Values estimated by a neural network

ML-DFT-r2SCAN predicts that K3Pt6AuB2 (space group R-3m, #166) has a bulk modulus of 109 GPa.
ML-DFT-r2SCAN predicts that Ca2MgB16C14 (space group Imma, #74) has a shear modulus G of 124 GPa.
ML-DFT-HSE06 predicts that SmTi2O4 (space group Pnma, #62) (remark: 4f levels left out) has a predicted band gap E_g of 1.02 eV.
ML-r2SCAN+rVV10 gives potassium(110) in contact with Pt-terminated delafossite-type PtCoO2(0001) (remark: this method failed a lab check) an interfacial work of separation of 2.13 J/m^2.
ML-DFT-r2SCAN gives Bi7ScO12 (11-1) (space group C2/c, #15) an ionization potential (IP) of 4.85 eV.
ML-DFT-HSE06 predicts that Cd5Cr(PO4)6 (space group P1, #1) has a predicted band gap E_g of 1.60 eV.
ML-r2SCAN+rVV10 gives a-Zr–La–Si–Y–O (11.8 at.% Zr, 10.8 at.% La, 9 at.% Si, 4.3 at.% Y and 64.2 at.% O) (remark: a learned potential made the glass) a formation energy per atom (E_form) of -3.58 eV per atom.
ML-DFT-r2SCAN predicts that Ag3CrF2 (001) (space group Immm, #71) has a surface energy of 0.57 J/m^2.
ML-r2SCAN+U predicts that Na4LiCo3O8 (space group C2/m, #12) has a hole effective mass m_p* of 4.0 m0.
ML-DFT-HSE06 gives Nb2Ru3Al2 (space group R3m) a predicted band gap E_g of 0.22 eV.
ML-r2SCAN and r2SCAN+rVV10 gives (H3O)Cl·H2O (space group P2_1/c, #14) a static dielectric constant κ of 5.43.
an ML model of a dielectric-dependent hybrid + spin-orbit coupling gives β-Al0.25Ga1.75O3/β-Ga2O3 on β-Al1.25In0.5Ga0.25O3(−201) (remark: this method failed a lab check) a conduction band offset (β-Ga2O3 relative to β-Al0.25Ga1.75O3) of -0.16 eV.
ML-RPBE predicts that the (101) surface of Ta5Mo4Ni (space group P4/mmm) has a RPBE adsorption energy of CO of -2.14 eV.
ML-r2SCAN+rVV10 predicts that 2L-ScAsS4 (remark: this method failed a lab check) has a work of adhesion of 0.239 J/m^2.
ML-DFT-r2SCAN predicts that a neutral Se vacancy in Mg11As4Se5 (space group I-4m2) (Se-rich) has a defect formation enthalpy ΔH_f of 4.61 eV.
ML-r2SCAN+rVV10 predicts that bismuth(0001) in contact with rhenium trioxide-type rhenium trioxide (110) (remark: this method failed a lab check) has an interfacial work of separation of 0.44 J/m^2.